Values estimated by a neural network (not calculations)

[ML-r2SCAN with HSE06 band edges] AlGaN2 (space group P3m1, #156), Sr substituting for N, at the chemical potential limit most favorable to the defect (remark: further charges may be stable): energy of defect formation with the Fermi level at the gap centre = 6.70 eV
[an ML model of the study of a defect (r2SCAN+rVV10, against HSE06's band edges)] Ba2CaSe3 (space group Fmmm), Se vacancy (remark: further charges may be stable): defect formation energy (DFE) with EF at the center of the band gap, under defect-favoring growth conditions = -0.86 eV
[an ML model of the study of a defect (r2SCAN, against HSE06's band edges)] FO12Y3Zr4 (space group R3, #146), Sn at an interstitial site (remark: further charges may be stable): defect formation energy (DFE) with EF at the center of the band gap, under defect-favoring growth conditions = 3.63 eV
[ML-r2SCAN with HSE06 band edges] ZrTiO4 (space group P2/c), Pd on Zr's site, in the growth that favours it most (remark: further charges may be stable): energy of defect formation with the Fermi level at the gap centre = 1.94 eV
[ML-r2SCAN with HSE06 band edges] Sc2Se4Sr (space group Pnma, #62), Mg substituting for Sc, at the chemical potential limit most favorable to the defect (remark: further charges may be stable): energy of defect formation with the Fermi level at the gap centre = -0.02 eV
[an ML model of the study of a defect (r2SCAN, against HSE06's band edges)] HgO4Zn3 (space group Pmn21, #31), P substituting for O (remark: further charges may be stable): defect formation energy (DFE) with EF at the center of the band gap, under defect-favoring growth conditions = 5.45 eV
[an ML model of the study of a defect (r2SCAN, against HSE06's band edges)] Ge2O6Ti (space group Pmn21, #31), H at an interstitial site (remark: further charges may be stable): defect formation energy (DFE) with EF at the center of the band gap, under defect-favoring growth conditions = -0.15 eV
[ML-r2SCAN with HSE06 band edges] Mg3O8V2 (space group R-3m, #166), Cl substituting for O, at the chemical potential limit most favorable to the defect (remark: further charges may be stable): energy of defect formation with the Fermi level at the gap centre = 1.34 eV
[ML-r2SCAN+rVV10 with HSE06 band edges] AgAlMg2Te4 (space group I-42m, #121), Sr substituting for Ag, at the chemical potential limit most favorable to the defect (remark: further charges may be stable): energy of defect formation with the Fermi level at the gap centre = 1.77 eV
[ML-r2SCAN with HSE06 band edges] orthorhombic O12P2WZr2, H at an interstitial site, at the chemical potential limit most favorable to the defect (remark: further charges may be stable): energy of defect formation with the Fermi level at the gap centre = 0.43 eV
[ML-r2SCAN with HSE06 band edges] Mg2O5Sc2 (space group P63/mmc, #194), missing O atom, at the chemical potential limit most favorable to the defect (remark: further charges may be stable): energy of defect formation with the Fermi level at the gap centre = -0.93 eV
[ML-r2SCAN with HSE06 band edges] Sc4V4MoW3O28 (space group P3m1), Br on O's site, in the growth that favours it most (remark: further charges may be stable): energy of defect formation with the Fermi level at the gap centre = 0.52 eV